| Compound | Symmetry | System | Functional | Remark | Result |
|---|---|---|---|---|---|
| CdCu2Se4Si | Pmn2_1, no. 31 | Al(Si) defect | ML-r²SCAN with HSE06 band edges | further charges may be stable | charge-state transition level (0/-1) referenced to the VBM 0.1 eV |
| BaS2O7 | P-1 | (1-12) surface | ML-DFT (r2SCAN) | - | E_vac − E_VBM 8.0 eV |
| HgZnSe (Hg content 62.5%)/Cd0.375Mg0.625S0.0625Se0.9375 heterostructure (substrate: GaSb(001)) | - | - | ML-HSE06 with spin–orbit coupling | this method failed a lab check | barrier height for electrons going from the first layer to the second layer 1.3 eV |
| In7ScSi4Te24 | P2_1, no. 4 | - | ML-r²SCAN+rVV10 | - | shear modulus μ 12 GPa |
| Au2ZnAl | Fm-3m | (221) surface | ML-DFT (r2SCAN) | - | E_surf 0.9 J/m2 |
| NaGdCoWO6 | P21 | - | ML-r²SCAN+U | - | predicted E_gap 2.9 eV |
| barium niobium indium oxide Ba4Nb4In2O17 | P-1, no. 2 | - | ML-G0W0 with spin-orbit coupling | - | predicted E_gap 5.3 eV |
| RbCu4S4 | P-3m1 | neutral Cu vacancy, Cu-rich | ML-DFT (r2SCAN) | - | energy of formation 0.7 eV |
| NaLi2PaS4 | P2/m | neutral Pa vacancy, Pa-rich | ML-DFT (r2SCAN) | - | energy of formation 8.9 eV |
| ordered SnTe0.0625S1.9375 | R3m, no. 160 | - | ML-DFT (r2SCAN) | - | E_f -0.5 eV/atom |
| MgSeO4·H2O | C2/c, no. 15 | - | ML-DFT (r2SCAN) | without LO-TO splitting | highest-frequency Γ mode without LO–TO splitting 3376 cm^-1 |
| (10-1)-oriented K5Na3O24Sb3Ta5 surface | P1, no. 1 | - | ML-DFT (r2SCAN) | - | E_surf 1.1 J/m2 |
| In3AsP2 | Cc | S on P's site | ML-hybrid DFT (HSE06) | further charges may be stable | charge-state transition level (+1/0) referenced to the VBM 1.1 eV |
| NbAu2 in contact with ZnSe(110) | - | - | ML-r²SCAN with HSE06 band edges | this method failed a lab check | Φ_Bn 1.0 eV |
| magnesium cadmium selenide Mg2CdSe3 | Cc, no. 9 | - | ML-HSEsol | - | static dielectric constant κ 7 |
| Ge15O10S2Te3 | Pm, no. 6 | - | ML-r²SCAN and r²SCAN+rVV10 | - | static dielectric constant κ 20 |
| barium titanium telluride BaTi4Te8 | R-3m, no. 166 | (0001) face | ML-RPBE | - | RPBE-calculated hydrogen adsorption energy ΔE_H* 0.5 eV |
| Ba6Nb3Ag4 | P-4 | - | ML-PBEsol with spin–orbit coupling | - | room-temperature resistivity 156 μΩ cm |
| Fm-3m TiN(100)/P2_1/c HfO2(10-1) | - | - | ML-r²SCAN+rVV10 with HSE06 band edges | this method failed a lab check | Φ_Bn 1.5 eV |
| Hf2N2O | I4/mmm, no. 139 | Zr(Hf) defect, at the allowed chemical potentials that minimize its formation energy | ML-r²SCAN with HSE06 band edges | further charges may be stable | formation energy ΔE_f with the Fermi level at the center of the bandgap 0.6 eV |
| amorphous Zn0.82Ge0.18O1.18 | - | - | ML-r²SCAN+rVV10 | a learned potential made the glass | volumetric mass density 5.3 g/cc |
| gallium(II) sulfide (GaS) | P6_3/mmc, no. 194 | Cl(S) defect | ML-hybrid DFT (HSE06) | further charges may be stable | charge-state transition level (+1/0) referenced to the VBM 1.7 eV |
| scandium lead nitride Sc3PbN | Pm-3m, no. 221 | - | ML-DFT (r2SCAN) | - | E_f -1.2 eV/atom |
| platinum boride Pt5B2 | C2/c, no. 15 | (312) face | ML-r²SCAN+rVV10 | - | WF 5.5 eV |
| actinium iridium oxide Ac6IrO12 | R-3, no. 148 | (10-11) face | ML-DFT (r2SCAN) | - | E_surf 0.9 J/m2 |
| strontium palladium selenide SrPd5Se | P4/mmm, no. 123 | - | ML-DFT (r2SCAN) | - | shear modulus μ 31 GPa |
| GaAsP (P content 12.5%)/Al0.0625Ga0.9375P0.875Sb0.125 heterostructure (substrate: GaAs(001)) | - | - | ML-HSE06 with spin–orbit coupling | this method failed a lab check | barrier height for holes going from the first layer to the second layer 0.1 eV |
| palladium titanium telluride Pd4Ti3Te5 | R3, no. 146 | (0001) face | ML-r²SCAN+rVV10 | - | E_surf 0.7 J/m2 |
| zinc silicon arsenide (ZnSiAs2) | Cc, no. 9 | - | ML-DFT (r2SCAN) | - | average linear thermal expansion coefficient at room temperature 7 ppm/°C |
| Y-Mg-In-Rh compound Y2Mg2InRh | Cmmm, no. 65 | - | ML-DFT (r2SCAN) | - | predicted E_gap 0.0 eV |
| Ba4Hf3TiO12 | Im-3m | - | ML-r²SCAN+rVV10 | - | effective mass of electrons 1.1 m₀ |
| Cd0.875Mg0.125S0.8125Se0.1875/InAs0.25P0.4375Sb0.3125 heterostructure (substrate: GaSb(110)) | - | - | ML-HSE06 with spin–orbit coupling | this method failed a lab check | barrier height for holes going from the first layer to the second layer -1.4 eV |